Properties predicted by machine learning for known or invented materials (not first-principles results):

We ran ML-r2SCANh on LiBiO3 (Pnma, No. 62) and found that its high-frequency dielectric constant is 5.16. We ran ML-r2SCAN and PBEsol+U on Cu2LuO4 (I41/a, No. 88) and found that its high-frequency dielectric constant is 9.8. We ran ML-r2SCAN and r2SCAN+rVV10 on Ba3CeCrS6 (R-3c, No. 167) and found that its high-frequency dielectric constant is 5.88. When CaLaMnTaO6 (P1, No. 1) is calculated with ML-r2SCANh, the high-frequency dielectric constant is 4.31. When Cd4In2O7 (P63/mmc, No. 194) is calculated with ML-r2SCANh, the high-frequency dielectric constant is 4.45. When NaLi7Cd4Te4O4 (Cmc21, No. 36) is calculated with ML-r²SCAN, the high-frequency dielectric constant is 5.23. When CaPb3Ti4O12 (R3) is calculated with ML-r2SCANh, the high-frequency dielectric constant is 5.94. We ran ML-r²SCAN on Cs2TeS2 (P4/n, No. 85) and found that its ε_elec from r2SCAN is 4.69.